Surrogate-model predictions

Task: estimate the ML-estimated HSE06 hybrid DFT result for a defect pair of Ta on the Hf site and an interstitial Cu atom in ferroelectric orthorhombic hafnium dioxide.
Answer: association energy (Ta$_\text{Hf}^{3-}$ + Cu$_\text{i}^{-}$ ⇌ (Ta$_\text{Hf}$-Cu$_\text{i}$)$^{4-}$, energy cost of separating the pair) 0.78 eV